Learned estimates of DFT results for materials that may not exist.

formula, method, remark, electron barrier [eV]
"trigonal Sc2C(01-11)/SiO2(101) [P4_32_12], lattice match 3", ML-r2SCAN+rVV10 with HSE06 band edges, this method failed a lab check, 2.1
P63/mmc Re(0001) on Fm-3m LiF(100), ML-r2SCAN+rVV10 with HSE06 band edges, this method failed a lab check, 5.6
fcc Pd(100)/trigonal TiS2(0001), ML-r2SCAN+rVV10 with HSE06 band edges, this method failed a lab check, 0.3
hexagonal TiB2(0001)/orthorhombic PbZrO3(001), ML-r2SCAN+rVV10 with HSE06 band edges, this method failed a lab check, 0.3
Cmcm V2B3(010) on Pm-3m SrZrO3(100), ML-r2SCAN+rVV10 with HSE06 band edges, this method failed a lab check, 1.4
trigonal Co2AlSi2(11-20)/orthorhombic Si2N2O(110), ML-r2SCAN+rVV10 with HSE06 band edges, this method failed a lab check, 4.0
tetragonal MnIr(112)/orthorhombic MgGeN2(100), ML-r2SCAN+rVV10 with HSE06 band edges, this method failed a lab check, 2.2
orthorhombic V3B4(001)/PbFCl-type NdSF(001), ML-r2SCAN+rVV10 with HSE06 band edges, this method failed a lab check; 4f levels left out, -0.2
"tetragonal TiAl3(001)/zircon-type HfSiO4(101), lattice match 2", ML-r2SCAN+rVV10 with HSE06 band edges, this method failed a lab check, 2.7
B2 TbMg(110)/HfO2(010) [Pbca], ML-r2SCAN+rVV10 with HSE06 band edges, this method failed a lab check; 4f levels left out, 1.1
Pm-3m ScPd3(100) on R-3c NdAlO3(10-11), ML-r2SCAN+rVV10 with HSE06 band edges, this method failed a lab check; 4f levels left out, 1.6
face-centered cubic Ag(111)/tetragonal LaCuOS(001), ML-r2SCAN+rVV10 with HSE06 band edges, this method failed a lab check, 2.1
Pm-3m Ni3Ge(111) on R-3m GaGeTe(0001), ML-r2SCAN+rVV10 with HSE06 band edges, this method failed a lab check, 0.3
C2/m Ni3Sn4(100) on R-3m MgCN2(01-12), ML-r2SCAN+rVV10 with HSE06 band edges, this method failed a lab check, 2.4
marcasite-type CuSe2(010)/rhombohedral Al2O3(01-12), ML-r2SCAN+rVV10 with HSE06 band edges, this method failed a lab check, 5.3
α-Al(100)/tetragonal KN3(112), ML-r2SCAN+rVV10 with HSE06 band edges, this method failed a lab check, 2.1